Estimates for ideal, clean interfaces

## Cmcm HfTe5(010) on P63/mmc Ti2AlN(10-10)
ML-estimated r²SCAN+rVV10 results
interfacial work of separation: 0.83 J m-2

## orthorhombic SrGa2Te4 (110)/CaFe2O4-type SrY2O4 (100) interface
ML-estimated r²SCAN+rVV10 results
interfacial work of separation: 1.09 J m-2

## cubic TiIr3 (100)/α-CdP2 (100) interface
ML-estimated r²SCAN+rVV10 results
remark: this method failed a lab check: work of separation
interfacial work of separation: 2.86 J m-2

## Pm-3m MgAu(111) on P63/mmc MnTe(0001)
ML-estimated r²SCAN+rVV10 results
remark: this method failed a lab check: work of separation
interfacial work of separation: 1.05 J m-2

## cubic Ir (100)/tetragonal BaCu2O2 (001) interface
ML-estimated r²SCAN+rVV10 results
remark: this method failed a lab check: work of separation
interfacial work of separation: 1.84 J m-2

## Pnma Ru2Si(100) on Fd-3m Si(100)
ML-estimated r²SCAN+rVV10 results
remark: this method failed a lab check: work of separation
interfacial work of separation: 5.45 J m-2

## P-6m2 WN(10-10) on I4/mcm Ba3TiS5(001)
ML-estimated r²SCAN+rVV10 results
remark: this method failed a lab check: work of separation
interfacial work of separation: 1.18 J m-2

## hexagonal TaS2 (0001)/trigonal BaMg2Sb2 (10-11) interface
ML-estimated r²SCAN+rVV10 results
remark: this method failed a lab check: work of separation
interfacial work of separation: 0.78 J m-2